A fitted model's guesses for materials that may not exist

With ML-r²SCAN, we obtain for crystalline V3Mo on an amorphous ZrO2 substrate (remark: a learned potential made the glass) a work of separation with slabs frozen at the interface geometry of 3.73 J m-2.
With ML-r²SCAN, we obtain for largely disordered Sc3W on an amorphous HfO2 substrate (remark: a learned potential made the glass) a work of separation with slabs frozen at the interface geometry of 4.45 J m-2.
Calculations on ReZr on an amorphous HfO2 substrate with ML-r²SCAN (remark: a learned potential made the glass) yield a work of separation with slabs frozen at the interface geometry of 3.47 J m-2.
With ML-r²SCAN, we obtain for largely disordered Al3Sr on an amorphous HfO2 substrate (remark: a learned potential made the glass) a work of separation with slabs frozen at the interface geometry of 2.19 J m-2.
Calculations on Mo3Ti on an amorphous HfSiO4 substrate with ML-r²SCAN (remark: a learned potential made the glass) yield a work of separation with slabs frozen at the interface geometry of 2.07 J m-2.
Calculations on AgMn on an amorphous Al2O3 substrate with ML-r²SCAN (remark: a learned potential made the glass) yield a work of separation with slabs frozen at the interface geometry of 0.48 J m-2.
Calculations on Pb3Cu on amorphous ZrO2 with ML-r²SCAN (remark: a learned potential made the glass) yield a work of separation with slabs frozen at the interface geometry of 0.18 J m-2.
Calculations on TcTi on an amorphous HfSiO4 substrate with ML-r²SCAN (remark: a learned potential made the glass) yield a work of separation with slabs frozen at the interface geometry of 2.35 J m-2.